Read every value below as a machine-learned estimate of what the stated method would give, not as a calculation or measurement. Some random noise has been added.

For the $\mathrm{S_{N}}$–$\mathrm{Al_{i}}$ center in hexagonal BN, we find the ML-predicted hybrid DFT (HSE06) binding energy (positive if they attract) (between neutral defects) to be about 2.0 eV.
[ML-predicted hybrid DFT (HSE06)] The binding energy (positive if they attract) (between neutral defects) for interstitial Cr next to interstitial vanadium in tetragonal SrTiO3 (I4/mcm) is about 2.8 eV.
For one cobalt atom adsorbed on the sheet paired with oxygen at a site normally held by Se at nearest-neighbour distance in 1L MoSe2 (remark: all defects neutral), the binding energy expected from ML-predicted hybrid DFT (HSE06) is 0.9 eV.
At the ML-predicted hybrid DFT (HSE06) level, the binding energy for neutral defects (positive if bound) for a defect pair of Nb incorporated on the Sr sublattice and La incorporated on the Sr sublattice in antiferrodistortive strontium titanate is about 0.0 eV.
For a Nb–vacancy defect pair (Nb_i–Vac_N) in beta-trisilicon tetranitride, we find the ML-predicted hybrid DFT (HSE06) binding energy Eb (neutral pair from neutral constituents, > 0 is attractive) to be 3.35 eV.
Within the ML-predicted hybrid DFT (HSE06) approximation, the binding energy of the complex (neutral pair from neutral constituents, isolated defects minus complex) for the Cl–vacancy complex (Cl_S–v_Zn) in zinc-blende ZnS takes the value about 3.34 eV.
The ML-predicted hybrid DFT (HSE06) data give the binding energy (positive if they attract) (between neutral defects) for a nearest-neighbor Vac_O–Fe_Hf pair in monoclinic HfO₂ as 4.3 eV.
For a system consisting of Sb on Al's site next to W on Al's site in wurtzite AlN (P63mc), the ML-predicted hybrid DFT (HSE06) association energy (energy cost of separating the pair) for neutral defects is -0.47 eV.
As for a palladium substitutional on silicon paired with tantalum at an interstitial site in beta-silicon nitride, the association energy for neutral pair from neutral constituents (positive if bound) with ML-predicted hybrid DFT (HSE06) comes out at 9.7 eV.
ML-predicted hybrid DFT (HSE06) binding energy (positive if they attract) (between neutral defects) for a Pt atom occupying a Zn lattice site adjacent to a Si atom occupying a S lattice site in cubic ZnS: 4.3 eV.
For reference, the ML-predicted hybrid DFT (HSE06) pairing energy (neutral defects, positive means attraction) for the tungsten-zinc pair (W_B–Zn_i) in zinc-blende BN is 0.77 eV.
ML-predicted hybrid DFT (HSE06) binding energy (positive if they attract) (between neutral defects) for O_P–Cl_P in zinc-blende InP: about 0.8 eV.
In ML-predicted hybrid DFT (HSE06), the binding energy (positive if they attract) (between neutral defects) associated with C on O's site next to interstitial C in HfSiO4 (I41/amd) is about 3.99 eV.
The pair binding energy for neutral defects (isolated defects minus complex) obtained with ML-predicted hybrid DFT (HSE06) for a S vacancy complexed with a vanadium dopant on a W site in tungstenite (WS2) (P6_3/mmc) is 0.6 eV.
Estimated binding energy (neutral defects, positive means attraction) for the Znᵢ-C_O associate in rutile tin(IV) oxide (ML-predicted hybrid DFT (HSE06)): 2.42 eV.
For the binding energy (positive if they attract) (between neutral defects) for the Al_Sc-Zn_i associate in cubic scandia (Ia-3, no. 206), the ML-predicted hybrid DFT (HSE06) value is about 1.4 eV.
